Approximate values from a learned model for known or invented materials.

| Crystal | Symmetry | Case | Theory | Remark | Result |
|---|---|---|---|---|---|
| potassium indium oxide (KInO<sub>2</sub>) | C2/c | - | ML-r²SCAN | - | electronic part of the relative permittivity (ε<sub>el</sub>) 3.5 |
| Ba(N<sub>3</sub>)<sub>2</sub> | P2<sub>1</sub>/m | S<sub>N</sub> | ML-r²SCAN with HSE06 band edges | further charges may be stable | (−/0) charge transition level above the VBM 2.9 eV |
| BaSiO<sub>3</sub> | Pna2<sub>1</sub> | (010) surface | ML-r²SCAN | - | ionization energy 5.0 eV |
| melt-quenched amorphous Nb<sub>44</sub>N<sub>40</sub>H<sub>16</sub> (at.%, ρ = 2.402 g/cm³) | - | - | ML-r²SCAN | a learned potential made the glass | dielectric constant κ (static) 17 |
| melt-quenched amorphous In<sub>14</sub>Sb<sub>11</sub>Te<sub>75</sub> (at.%) | - | - | ML-r²SCAN+rVV10 | a learned potential made the glass | mass density 5.8 g/cm3 |
| CdSiAsP | I2<sub>1</sub>2<sub>1</sub>2<sub>1</sub> | (101) surface | an ML model of the study of adsorption in HSE06 (starting from r²SCAN's structures) | - | HSE06 adsorption energy of O 0.1 eV |
| copper chromium fluoride (CuCrF<sub>5</sub>) | C2/c | - | ML-HSE | - | predicted band-gap energy 3.9 eV |
| Hf<sub>2</sub>Te (001) (C2/m) on top of PdP<sub>2</sub>O<sub>6</sub> (010) (Pmna) | - | - | ML-r²SCAN+rVV10 with HSE06 band edges | this method failed a lab check | n-type barrier height 1.9 eV |
| In(101) on Ca-ended CaTiO3(010) (orthorhombic perovskite structure) | - | - | ML-r²SCAN+rVV10 | this method failed a lab check | W<sub>sep</sub> 0.7 J/m^2 |
| Tb3ReB7 | Cmcm | (011) surface | ML-r²SCAN | - | surface energy 2.1 J/m^2 |
| Cs<sub>2</sub>PtC<sub>2</sub> (10-10) (P-3m1)/AlP (100) (F-43m) junction | - | - | ML-r²SCAN+rVV10 with HSE06 band edges | - | valence band step from the substrate to the film 2.1 eV |
| BL Nb<sub>2</sub>GeTe<sub>4</sub> | - | - | ML-r²SCAN+rVV10 | this method failed a lab check | work of separation W<sub>sep</sub> 0.33 J/m^2 |
| Hf (0001) (P6<sub>3</sub>/mmc) on top of NdAlO<sub>3</sub> (0001) (R-3c), coincidence cell 4 | - | - | ML-r²SCAN+rVV10 with HSE06 band edges | this method failed a lab check; 4f levels left out | n-type barrier height 1.2 eV |
| Ba<sub>6</sub>B<sub>2</sub>O<sub>8</sub>(O<sub>2</sub>) | I4/m | (101) surface | ML-r²SCAN | - | ionization energy 3.9 eV |
| Hg<sub>3</sub>MnO<sub>2</sub>F<sub>6</sub> | P-3m1 | - | ML-r²SCAN+U | - | effective hole mass 3 mₑ |
| cesium silver niobium sulfide (Cs<sub>2</sub>AgNbS<sub>4</sub>) | Fddd | Ag<sub>Nb</sub> | ML-DD-RSH-CAM | further charges may be stable | (0/+) charge transition level above the VBM 0.8 eV |